A fitted model's guesses for known or invented materials (not calculations)

[ML-r²SCAN+rVV10] rhombohedral Ba₂CaB₆O₁₂ in R3̄: energy of formation = -2.95 eV per atom